1. Pb3TiO5 (space group P21): ML-r²SCAN low-frequency dielectric constant 19.7
2. Li3ScIn4Se8 (space group P1): ML-r2SCAN+rVV10 (remark: without LO-TO splitting) highest phonon wavenumber at q = 0 (without LO–TO splitting) 347 cm-1